Surrogate-model predictions

Calculations on tetragonal CoPt(101)/tetragonal SrGa4(112) with ML-estimated r2SCAN+rVV10 yield a work of separation of 2.69 J/m².